These calculated values have been blurred a little, so none is exact

## diamond cubic Si in Fd-3m, Te_Si-Zn_Si complex
approximate HSE06 results
binding energy, neutral complex from neutral partners: 3.33 eV

## 4H-SiC, Ge_Si-V_C complex
approximate HSE06 results
binding energy (positive if they attract) (between neutral defects): 0.39 eV

## alpha-quartz SiO2 in P3221, single O interstitial in the first coordination shell of one S atom in place of a host O atom
approximate HSE06 results
remark: S_O–O_i(+2) has rearranged away from the named sites; the host may rearrange around S_O–O_i(+2)
pair binding energy (S_O(+1) + O_i(+1) → S_O–O_i(+2)): 3.37 eV

## polar orthorhombic HfO2, nitrogen atom occupying an oxygen site
approximate HSE06 results
location of ε(0/-1) above the valence band edge: 2.28 eV